Machine-learning estimates, not calculations

[ML-estimated r²SCAN+rVV10] Pnnm OsP2(010) on I-42m NiSi3P4(102): interface separation energy = 2.53 J/m2